The ML-estimated band-gap energy associated with Ba3CrS4Br is 2.48 electron volts.
The ML-estimated band gap of CdZnS$_{2}$O$_{8}$ (P2$_{1}$/c, #14) lies near 5.9 eV.
Ba2CoNa2O2Se2 possesses an ML-estimated energy gap of 1.75 eV.
The material of interest, Ag$_{0.61}$Cu$_{2.39}$PS$_{4}$, has an ML-estimated energy gap of 2.4 eV.
For comparison, Cs$_{4}$Rb$_{2}$Hg$_{2}$PdBr$_{14}$ has an ML-estimated fundamental gap of 0.9 eV.
ML-estimated band gap energy of CaSe$_{2.9}$S$_{0.1}$ at 300 K: 1.74 eV
- cesium rubidium gold bromide (Cs$_{0.2}$Rb$_{0.8}$AuBr$_{4}$): ML-estimated band gap ~ 2.01 eV
barium iron oxide (Ba$_{6}$Fe$_{8}$O$_{15}$), ML-estimated band gap: 1.96 electron volts (RT)
The ML-estimated band gap of Cs$_{3}$Nb$_{2}$AsS$_{11}$ lies near 2.03 eV.
Ba$_{3}$AuS$_{4}$Br exhibits an ML-estimated band gap energy of 2.35 eV.
In contrast, Zn$_{2}$InSbSe$_{5}$ has an ML-estimated band gap of 2.0 eV.
Moreover, yttrium tin silver sulfide (YSnAgS$_{4}$) (Imma, #74) has an ML-estimated band-gap energy of 1.5 eV.